Rough figures, taken from calculations and perturbed at random

formula & space group & system & theory & remark & association energy for Fermi level at the host's own trapped hole's level (> 0 is attractive) [eV] \\
\hline
polar orthorhombic hafnia & Pca2$_1$ & Sc$_\text{Hf}$-Ta$_\text{Hf}$ & approximate HSE06 hybrid DFT & the host may rearrange around Sc_Hf(+1) & -0.43 \\